Approximate values from a learned model for real and hypothetical materials.

Within ML-r2SCAN+rVV10, the (0001) surface of Sc2Po3 (P-3m1) is found to have a valence band maximum below the vacuum level of 5.26 eV.
Within ML-r2SCAN+rVV10, trigonal CaMgP2Zn (11-20) (P3m1, trigonal) is found to have a valence band maximum below the vacuum level of 4.36 eV.
The (010) surface of GaInTe3 (Cc) was studied in ML-r²SCAN, where its valence band maximum below the vacuum level equals 5.17 eV.
Within ML-r²SCAN, monoclinic CdCl2HfI4 (0 1 0) (Cm, monoclinic) is found to have a valence band maximum below the vacuum level of 6.72 eV.
The (10-1) surface of YSbAs2Se6 (P21/m) was studied in ML-r²SCAN, where its valence band maximum below the vacuum level equals 5.16 eV.
Within ML-r²SCAN, rhombohedral K4NbO12Ta3 (10-11) (R-3m, rhombohedral) is found to have a valence band maximum below the vacuum level of 5.34 eV.
Within ML-r²SCAN, monoclinic Ba2BiO4 (1 1 -1) (C2, monoclinic) is found to have a valence band maximum below the vacuum level of 3.20 eV.
monoclinic Na2Se3Th (0 0 1) (P21/m, monoclinic) was studied in ML-r2SCAN+rVV10, where its valence band maximum below the vacuum level equals 4.39 eV.